Estimates, from a fitted model

Table. ML-estimated band gap [electron-volts].
Ba2AlTaO6: 4.58
NaVScO5: 3.09
NiSiO3: 4.65
Ba2SiTe2O2: 2.36
YN0.4P0.6: 1.04
AgYSiO4: 4.10
InP0.29Sb0.71: 0.28
Sn2SbI3O2: 1.74